Throughout this document, values are a machine-learned model's estimates of what the named functional would produce, not calculations or measurements. Some random noise has been added.

Estimated HSE06 | hafnium at an interstitial site complexed with zinc on a lattice site in Si-I | pairing energy for neutral defects (> 0 is attractive) | 2.22 eV
The table lists the estimated r²SCAN segregation energy (minimum dopant energy over interface sites minus its energy within the semiconductor) for an interface between TiGa3 (relaxed from COD 1533859) and Si(001) containing one ruthenium atom in an interstitial position (remark: an idealized interface) as about -1.9 eV.
We consider sulfur substituting for Si at the buried interface of Hf4CuSi4-covered Si(110) (remark: an idealized interface), for which the estimated r²SCAN best-site segregation energy (interface minus semiconductor interior) is -3.68 eV.
Evaluating the pair binding energy (neutral pair from neutral constituents, > 0 is attractive) for the vacancy–sulfur complex (Vac_O–S_O) in m-HfO₂ with estimated HSE06 gives about 1.05 eV.
